None of the values below was calculated or measured; each is a machine-learned estimate of what the named method would yield. Some random noise has been added.

In this work, the E$_{b}$ (neutral defects, positive = bound) for Sb on O's site next to Si on La's site in hexagonal La2O3 (P-3m1) at the ML-predicted HSE06 level is about 3.9 eV.
The ML-predicted HSE06 data give the binding energy of the complex for neutral defects (energy released on pairing) for the carbon–antimony complex (C$_{S}$–Sb$_{S}$) in zinc-blende ZnS as 1.3 eV.
ML-predicted HSE06 predicts the complex binding energy (positive means attraction) for neutral defects for the F interstitial adjacent to a Be-on-In substitution in zinc-blende InP to be 0.7 eV.
Checked the ML-predicted HSE06 binding energy E$_{b}$ (isolated defects minus complex) for neutral defects for a defect pair of Mo-site Al and H at an interstitial site in molybdenite (MoS$_{2}$) (P6$_{3}$/mmc, hexagonal) and got about 1.7 eV.
Turning to an adsorbed chromium atom directly beside an extra tantalum atom on the monolayer in single-layer WS$_{2}$ (remark: all defects neutral), the ML-predicted HSE06 defect-defect binding energy amounts to 2.95 eV.
Modelling Al_{i}–V_{O} in sinoite (disilicon dinitride oxide) with ML-predicted HSE06, one finds that the E_b (positive means attraction) for neutral defects is 2.6 eV.
Note on the first-neighbour pair formed by boron on the Te sublattice and a single tungsten atom replacing Te in single-layer MoTe$_{2}$: neutral-pair binding energy (positive when the pair is more stable than its separate neutral parts) with ML-predicted HSE06 is 0.80 eV.
Density functional theory with ML-predicted HSE06 puts the binding energy (positive if they attract) (between neutral defects) for a F–Se defect pair (F_N–Se_N) in zincblende boron nitride at 0.40 eV.
